Rough figures, taken from calculations and perturbed at random

Formula	Space group	Case	Functional	Remark	Result
monoclinic ZrO2	-	La on Zr's site next to Sr on Zr's site	approximate HSE06	the host may rearrange around La_Zr–Sr_Zr(-1); the host may rearrange around Sr_Zr(0)	reaction energy gain for La_Zr(-1) + Sr_Zr(0) → La_Zr–Sr_Zr(-1) 0.78 eV
wurtzite GaN	-	F interstitial next to one S atom in place of a host N atom	approximate HSE06	the host may rearrange around S_N–F_i(+2); F_i can rearrange into a lower defect	binding energy (positive if they attract) (S_N(+1) + F_i(+1) → S_N–F_i(+2)) -0.17 eV
Si2N2O	Cmc21	carbon at a nitrogen site next to substitutional phosphorus on the silicon sublattice	approximate HSE06	some electrons of P_Si(-3) may be the host's own	complex binding energy with E_F at the conduction band's bottom -1.55 eV
alpha-quartz SiO2	-	Sn-on-Si substitution in the first coordination shell of Sn on the Si sublattice	approximate HSE06	-	fixed-charge binding energy for Sn_Si(-1) + Sn_Si(0) → Sn_Si–Sn_Si(-1) 0.55 eV
HfZrO4	Pc	C_O-H_i complex, an ordered alloy	approximate HSE06	-	binding energy (positive if they attract) (Fermi level at the conduction band's bottom) -0.21 eV
diamond cubic Si	Fd-3m	Al replacing a Si atom next to substitutional S on the Si sublattice	approximate HSE06	-	binding energy for E_F pinned at mid-gap 1.9 eV
4H-SiC	P63mc	B_Si-Sc_Si pair	approximate HSE06	-	binding energy (positive if they attract) (B_Si(0) + Sc_Si(0) → B_Si–Sc_Si(0)) 0.9 eV
beta-Si3N4	P63/m	Al atom occupying a Si site next to an Al atom occupying a Si site	approximate HSE06	-	binding energy (positive if they attract) (Al_Si(0) + Al_Si(0) → Al_Si–Al_Si(0)) 0.05 eV
wurtzite AlN	-	Ca substituting for Al paired with one Zn atom in place of a host Al atom at nearest-neighbour distance	approximate HSE06	-	binding energy of the +1 complex 0.09 eV
cubic Sc2O3	Ia-3	Al on Sc's site next to a vacancy of O	approximate HSE06	-	fixed-charge binding energy (q = +2) 0.6 eV
monoclinic Ga2O3	-	Al at a Ga site paired with Si replacing a Ga atom	approximate HSE06	-	binding energy (positive if they attract) (Fermi level at the conduction band's bottom) 0.07 eV
hafnon (HfSiO4)	-	vacancy of O next to interstitial H	approximate HSE06	some electrons of v_O(-3) may be the host's own	binding energy (Fermi level at the conduction band's bottom) -0.56 eV
baddeleyite-type HfO2	-	Y on Hf's site next to interstitial F	approximate HSE06	the host may rearrange around Y_Hf–F_i(-1); Y_Hf–F_i can rearrange into a lower defect; the host may rearrange around F_i(0); F_i can rearrange into a lower defect	binding energy (positive if they attract) (Y_Hf(-1) + F_i(0) → Y_Hf–F_i(-1)) 0.47 eV
α-Al2O3	-	Si on Al's site next to a vacancy of Al	approximate HSE06	Si_Al–v_Al(+2) can rearrange into a lower defect; the host may rearrange around Si_Al–v_Al(+2); Si_Al–v_Al can rearrange into a lower defect; the host may rearrange around v_Al(+1); v_Al can rearrange into a lower defect	binding energy of the +2 complex 0.46 eV
bixbyite In2O3	-	vacancy of O next to a vacancy of O	approximate HSE06	-	fixed-charge binding energy (q = +2) 1 eV
C	Fd-3m	Be at a site normally held by C immediately neighbouring the P_C substitutional defect	approximate HSE06	-	binding energy (attraction positive) for Be_C(-1) + P_C(+1) → Be_C–P_C(0) 1.57 eV
rock-salt MgO	-	interstitial H beside F replacing an O atom	approximate HSE06	-	pair binding energy at total charge +2 -0.59 eV
InGaZnO4	P2/m	Al on Ga's site next to Hf on In's site, an ordered alloy	approximate HSE06	-	binding energy (positive if they attract) (Fermi level at the valence band's top) 0.06 eV
molybdenite (MoS2)	P63/mmc	Ti_Mo substitutional defect immediately neighbouring the Mo vacancy	approximate HSE06	Ti_Mo–v_Mo(-3) may not be converged	binding energy associated with Ti_Mo(-2) + v_Mo(-1) → Ti_Mo–v_Mo(-3) -0.24 eV
zinc-blende AlAs	-	Be on Al's site next to Be on Al's site	approximate HSE06	-	complex binding energy, Be_Al(-1) + Be_Al(-1) → Be_Al–Be_Al(-2) -0.54 eV
wurtzite ZnO	-	N on O's site next to S on O's site	approximate HSE06	N_O–S_O can rearrange into a lower defect	pair binding energy for a Fermi level at the conduction band's bottom -0.1 eV
alpha-Ge	-	complex of a N_Ge substitution and an O atom at an interstitial site	approximate HSE06	-	E_B (neutral) 0.05 eV
hexagonal La2O3	-	complex of a F_O substitution and the lanthanum vacancy	approximate HSE06	F_O–v_La can rearrange into a lower defect	energy lowering upon pairing, F_O(+1) + v_La(-3) → F_O–v_La(-2) 0.4 eV
zinc-blende InP	-	O_P-V_P pair	approximate HSE06	the host may rearrange around O_P–v_P(+2)	energy released by the reaction O_P(+1) + v_P(+1) → O_P–v_P(+2) 0.18 eV